Learned estimates of DFT results

1. K2Be3Se4 in P2/c: ML-DD-RSH-CAM with spin-orbit coupling predicted band gap 4.65 eV
2. amorphous 54.8MgO·15.9Al2O3·11.5Ta2O5·17.8SiO2: ML-DFT (r2SCAN) (remark: a learned potential made the glass) formation energy -2.99 eV/atom
3. Ti2Cu3 deposited on GaSb(001): ML-r2SCAN with HSE06 band edges (remark: this method failed a lab check) electron barrier 0.32 eV
4. ordered NbSiMo0.5W0.5O6 in P4_2nm: ML-r2SCAN+U mean electron mass 2.69 electron masses
5. Ga13P5O32 in P-1: ML-hybrid DFT (HSE06) predicted band gap 5.02 eV
6. Sr3Ti2O7(001)/ZnTe(110) stack: ML-r2SCAN+rVV10 with HSE06 band edges valence offset (film less substrate) -1.69 eV
7. ordered Ba1.5Ca0.5VGaO6 in Pnma: ML-DFT (r2SCAN) static permittivity 25.4
8. PbCrO4 in Pnma, (001) surface plane, from the bulk band edges: ML-hybrid DFT (HSE06) ionization potential 8.17 eV
9. ScSbTe3 in Pnma, O_Sb center: ML-r2SCAN+rVV10 with HSE06 band edges (remark: further charges may be stable) transition level above valence band (0/-1) 0.13 eV
10. SrCa3Pb2ClF11 in P422: ML-DFT (r2SCAN) electronic permittivity 2.70
11. LaMgF5 in C2/c: ML-hybrid DFT (HSE06) predicted band gap 9.38 eV
12. KHg2-type SrAl2: ML-r2SCAN+rVV10 bulk modulus 49.0 GPa